crystal, theory, work per unit area to rigidly separate the interface [J/m2]
1L-ZrSe2 in contact with HfTe2, ML-r²SCAN+rVV10, 0.24
monolayer MoSe2 on ZrSiS, ML-r²SCAN+rVV10, 0.30
1L-BiOCl in contact with ZrSiTe, ML-r²SCAN+rVV10, 0.20
1L-MoSi2N4 in contact with Pd (111), ML-r²SCAN+rVV10, 0.61